ML estimates for possibly hypothetical materials (not first-principles results):

With ML-r2SCAN+rVV10 with HSE06 band edges, we obtain for a film of Li$_{3}$NbO$_{4}$(110) [I$\bar{4}$3m] on PbSe(100) [Fm$\bar{3}$m] a ΔE$_{v}$ (Li$_{3}$NbO$_{4}$ relative to PbSe) of -3.21 eV.

Calculations on a film of BaI$_{2}$(100) [Pnma] on Ge(111) [Fd$\bar{3}$m] with ML-r2SCAN+rVV10 with HSE06 band edges yield a ΔE$_{v}$ (BaI$_{2}$ relative to Ge) of -2.35 eV.